formula, functional, interface energy [J/m²]
Nb4N5 on Ga2AsSb(001), ML-r2SCAN, 1.52
Lu3Si5 on InGaP2(110), ML-r2SCAN, -0.09
O-terminated diamond(110)/NiZn interface, ML-r2SCAN, 0.95
InGaAs2(001)/ZrCr2 interface, ML-r2SCAN, -0.16
InAs(100)/V3Rh interface, ML-r2SCAN, 0.88
β-Ga2O3(010)/Nb3Sn interface, ML-r2SCAN, 0.47
α-Ga2O3(0001)/Ti5Si3 interface, ML-r2SCAN, -2.90
YRh2 on BAs(110), ML-r2SCAN, 0.55
InP(100)/Zr3Au interface, ML-r2SCAN, -1.02
c-BN(001)/PdSn3 interface, ML-r2SCAN, 4.64
Ga2AsP(110)/Ho interface, ML-r2SCAN, -3.30
CdZnTe2(110)/WSi2 interface, ML-r2SCAN, 2.03
AlAs(110)/Hf2Cu interface, ML-r2SCAN, 0.42
LaS on β-Ga2O3(001), ML-r2SCAN, -1.84
VH2 on N-terminated diamond(001), ML-r2SCAN, 2.24
GaN(10-10)/LaPt2 interface, ML-r2SCAN, 0.92